| Compound | Symmetry | System | Method | Remark | Result |
|---|---|---|---|---|---|
| Al alloyed with Ru (T = 500 K) | - | - | ML-r2SCAN meta-GGA | - | Gibbs free energy of grain boundary segregation -0.5 eV |
| non-crystalline Ti-Zr-Al-O (cation ratio Ti:Zr:Al = 38:31:31) | - | - | ML-r2SCAN+rVV10 | a learned potential made the glass | formation energy -3.4 eV per atom |
| HoGeSi | Cmcm, #63 | neutral vacancy on the silicon sublattice, Si-rich | ML-r2SCAN meta-GGA | - | ΔE_f 1.3 eV |
| non-crystalline silicon-carbon-oxygen-hydrogen (57 at.% Si, 26 at.% C, 9 at.% O and 8 at.% H, 2.374 g/cc) | - | - | ML-r2SCAN+rVV10 | a learned potential made the glass | formation energy -0.2 eV per atom |
| V(110) [Im3̄m] on a CaZnF₄(001) [I4₁/a] substrate | - | - | ML-r2SCAN+rVV10 with HSE06 band edges | this method failed a lab check | Φ_Bn 1.6 eV |
| NiSi3 on amorphous ZrO2 | - | - | ML-r2SCAN meta-GGA | a learned potential made the glass | unrelaxed W_ad 1.9 J/m^2 |
| SrBaMnO₄ | Fdd2, #43 | - | ML-r2SCAN meta-GGA | - | modulus of elasticity in shear 61 GPa |
| Ba₂RaIn₂O₆ (110) | I4/mmm, #139 | - | ML-r2SCAN meta-GGA | - | ionisation energy 4.4 eV |
| sodalite-type Mg₄P₆N₁₂S | - | vacancy on the nitrogen sublattice | ML-HSE06 hybrid DFT | further charges may be stable | transition level ε(0/-1) measured from the VBM 3.6 eV |
| ScGaF₆ | R3̄, #148 | - | ML-r2SCAN+U | - | conduction-band effective mass 7 m_0 |
| TaTi₂Co₉Au₂ | P4/m, #83 | - | ML-r2SCAN meta-GGA | - | Drude plasma energy ħΩ_p 2.8 eV |
| non-crystalline tantalum-indium-arsenic-sulfur (37 at.% Ta, 29 at.% In, 13 at.% As and 21 at.% S) | - | - | ML-r2SCAN+rVV10 | a learned potential made the glass | dens. 9.6 g/cm3 |